Crystal & Space group & System & Theory & Result \\
\hline
La (lanthanum) & No. 229 & Cu at infinite dilution & ML-DFT-r2SCAN & heat of solution from its element 0.44 eV \\
RhNaGeO$_{4}$ & No. 11 & (100) surface & ML-DFT-r2SCAN & ionization potential 2.86 eV \\